trigonal VGeTe$_{3}$ [P-31m, no. 162]
functional: ML-r2SCAN+rVV10
static dielectric constant ε$_{0}$: 16.6

orthorhombic Li$_{2}$CdSiTe$_{4}$ [Pmn2$_{1}$, no. 31]
functional: ML-HSEsol
static dielectric constant ε$_{0}$: 8.2